Output of a DFT surrogate.

| formula | space group | theory | average acoustic velocity [km/s] |
|---|---|---|---|
| tetragonal Ru2WGe | P4/mmm | ML-r²SCAN | 3.5 |